Estimated by a model fitted to DFT

| formula | functional | remark | work of separation [J/m2] |
|---|---|---|---|
| Na$_2$O (111) on top of InSe (0001) [P$\bar{6}$m2] | estimated r2SCAN+rVV10 | - | 0.32 |
| LaCd (100) on top of LuPd (100) | estimated r2SCAN+rVV10 | - | 2.7 |
| Pt (100) on top of LaOF (101) | estimated r2SCAN+rVV10 | this method failed a lab check: work of separation | 1.29 |
| VRh$_3$ (110) on top of Ag$_2$O (110) | estimated r2SCAN+rVV10 | this method failed a lab check: work of separation | 4.11 |
| Rh (111) on top of Pd (110) | estimated r2SCAN+rVV10 | - | 3.66 |
| NiB (010) on top of ZnGa$_2$Te$_4$ (001) | estimated r2SCAN+rVV10 | this method failed a lab check: work of separation | 1.28 |
| YZn (110) on top of Ti$_3$InN (110) | estimated r2SCAN+rVV10 | - | 2.91 |
| ScSi (111) on top of LaCuO$_2$ (11$\bar{2}$0) | estimated r2SCAN+rVV10 | this method failed a lab check: work of separation | 1.06 |
| P63/mmc AuSn(10-10) on P6/mmm SrPd5(11-21) | estimated r2SCAN+rVV10 | - | 2.44 |
| NiSi$_2$ (110) on top of HfB$_2$ (0001) | estimated r2SCAN+rVV10 | - | 4.43 |
| Ti$_3$O (10$\bar{1}$0) on top of AlF$_3$ (01$\bar{1}$2) | estimated r2SCAN+rVV10 | this method failed a lab check: work of separation | 1.06 |
| MoO$_3$ (100) on top of MgO$_2$H$_2$ (0001) | estimated r2SCAN+rVV10 | - | 0.49 |
| LaS (100) on top of Ta$_4$N$_5$ (100) | estimated r2SCAN+rVV10 | - | 1.87 |
| Th (111) on top of cubic SrZrO$_3$ (100) | estimated r2SCAN+rVV10 | this method failed a lab check: work of separation | 1.39 |
| Pnma BaCO3(001) on Fm-3m ZrO2(111) | estimated r2SCAN+rVV10 | - | 0.36 |
| YNiSb (110) on top of MgSe$_2$ (110) | estimated r2SCAN+rVV10 | - | 2.16 |